At the ML-r2SCAN level, NiRu5 (No. 59) shows a bulk modulus B of 312 GPa.